ML estimates for known or invented materials (not calculations)

1. Pb2Cs2O3 (space group R-3m, no. 166): ML-r2SCAN meta-GGA estimated band gap 1.75 eV